This document contains no calculations or measurements, only machine-learned estimates of what each named method would give. Some random noise has been added.

For Ru(0001) deposited over N at a dose of 3.7e14 cm^-2 on α-cristobalite-type SiO2(101) (remark: this method failed a lab check: a work of adhesion's change between two substrates), the work of separation (relaxed, with the impurity staying on whichever surface gives the lower energy) at the ML-predicted r2SCAN+rVV10 level of theory is 0.43 J/m2.
In ML-predicted r2SCAN, the relaxed adhesion energy (work per area to split the interface, minimized over which surface keeps the impurity) associated with In(101) on TiSi-ended Mn5Si3-type Ti5Si3(10-11) with 1.1e15 Mg atoms per square centimetre trapped beneath the film (remark: not checked against measurements) is 1.3 J/m².
Within the ML-predicted r2SCAN+rVV10 approximation, the work of separation after relaxation for CuAu(101) deposited over an amount of B equivalent to 1/4 ML on monoclinic tungsten trioxide-type WO3(001) (remark: this method failed a lab check: a work of adhesion's change between two substrates) takes the value 1.08 J/m².
Going by ML-predicted r2SCAN+rVV10, the relaxed work of adhesion for Ir(111)/baddeleyite-type HfO2(111) with 11.3 Zr atoms per square nanometre between film and substrate (remark: this method failed a lab check: a work of adhesion's change between two substrates) should be 2.3 J/m².
